Rough figures, taken from calculations and perturbed at random

1. monoclinic HfO2 in P21/c, Lu in place of one Hf atom paired with an Y atom occupying a Hf site: approximate HSE06 ε(0/-2) above the valence band maximum 1.1 eV